compound & symmetry & functional & result \\
\hline
tetragonal Cd7Hg4Te9S2 (001) surface & I4_1/amd & ML-r2SCAN+rVV10 & surface energy 0.31 J/m2 \\
orthorhombic Cr2ZrO8 & Pmn2_1 & ML-G0W0 with spin-orbit coupling & predicted band gap 4.16 eV \\
hexagonal SrAl(BO3)F2 & P-62c & ML-GW (G₀W₀@r2SCAN) & predicted band gap 10.04 eV \\
tetragonal BiSbSe3 & I-42d & ML-r2SCAN+rVV10 & electron effective mass 0.247 m_e \\